Estimated by a model fitted to DFT

1. SnO [P4/nmm], +3 state of Sb(i), tetragonal: surrogate r2SCAN migration enthalpy 1.14 eV
2. zinc-blende InP, Cd interstitial with charge +2: ML-r2SCAN migration barrier 0.6 eV
3. BAs [F-43m], Ba hopping via vacancies, zinc-blende, on B's site, paired with a vacancy of B, charge +2: surrogate r2SCAN energy barrier for diffusion (excluding formation) 3.95 eV
4. Si, pair made of substitutional antimony and the vanadium interstitial: surrogate HSE06 hybrid DFT (remark: shallow levels aren't counted) (2+/+) CTL above the VBM 0.63 eV
5. wurtzite AlN, arsenic at a nitrogen site paired with an extra, interstitial carbon atom: ML-predicted HSE06 pair binding energy (As_N(+2) + C_i(+2) → As_N–C_i(+4)) 0.87 eV
6. monoclinic HfO2, interstitial Cu next to interstitial Na: estimated HSE06 neutral-state association energy 1.43 eV
7. monoclinic ZrO2, nearest-neighbor pair of a W_Zr substitution and a F_O substitution: ML-predicted HSE06 binding energy for F_O(+1) + W_Zr(-1) → F_O–W_Zr(0) 0.3 eV
8. molybdenite (MoS2) [P63/mmc], Si substituting for Mo next to an extra, interstitial Co atom: ML-HSE06 binding energy (positive if they attract) (Fermi level at the conduction band's bottom) 1.09 eV
9. SiGe, ordered as zinc blende (the real alloy is random), Ga_Si-H_Ge pair: ML-HSE06 (remark: shallow levels aren't counted) transition level above valence band (-1/-2) 0.09 eV
10. theta-Al2O3 [C2/m], complex of O at an interstitial site and the Al monovacancy at nearest-neighbour separation: ML-estimated HSE06 (remark: shallow levels aren't counted) -2/-3 level below the conduction band minimum 3.39 eV
11. zinc-blende ZnTe, Hf_Zn with a neighbouring V_Zn [0]: ML-HSE06 migration barrier 1.54 eV
12. Si2N2O [Cmc21], substitutional Ta on the Si sublattice paired with an extra, interstitial C atom: estimated HSE06 Fermi-level-dependent binding energy at mid-gap 1.07 eV
13. beta-Ga2O3 [C2/m], 1NN complex of an extra F atom between lattice sites with one Cr atom in an interstitial position: estimated HSE06 (remark: shallow levels aren't counted) thermodynamic 0/-1 level above the valence band 4.16 eV
14. 4H-SiC [P63mc], single P atom replacing Si and substitutional Bi on the Si site on neighbouring sites: ML-predicted HSE06 binding energy evaluated at the conduction band's bottom 0.55 eV
15. InGaZnO4 [P2/m], Hf at an In site paired with substitutional Mn on the Zn sublattice, an ordered alloy: estimated HSE06 binding energy for Hf_In(+1) + Mn_Zn(+2) → Hf_In–Mn_Zn(+3) -0.44 eV
16. In2O3 [Ia-3], palladium migration by the interstitial mechanism, bixbyite, charge +4: ML-r2SCAN migration enthalpy 1.73 eV